Surrogate-model predictions

ML-HSE06 gives the nearest-neighbour configuration of interstitial N and C at a site normally held by N in wurtzite GaN a binding energy with pair and constituents neutral of 2.59 eV. ML-r2SCAN gives the -2 state of the Si_Ga–V_Ga complex in GaP (F-43m) (zinc-blende) a diffusion barrier of 2.57 eV. ML-estimated r2SCAN predicts that the 0 state of the S interstitial in zinc-blende GaSb has a rate-limiting migration barrier of 0.79 eV. surrogate HSE06 gives the C_O-P_Hf pair in monoclinic HfO2 (P21/c) (remark: shallow levels aren't counted) a +5/+3 charge-state transition energy above the VBM of 2.21 eV.